Estimated by a model fitted to DFT

PdTe(0001) on top of tetragonal MoO2(001) by ML-estimated r2SCAN+rVV10 → work of separation 1.47 J/m²
P63/mmc Tm(10-11) on Pm-3m LaZn(110) by ML-estimated r2SCAN+rVV10 → work of separation 2.05 J/m²
Pb(100) on top of Nb5N6(0001) by ML-estimated r2SCAN+rVV10 → work of separation 1.62 J/m²
VIr3(100) on top of MgF2(110) by ML-estimated r2SCAN+rVV10 (remark: this method failed a lab check: work of separation) → work of separation 1.13 J/m²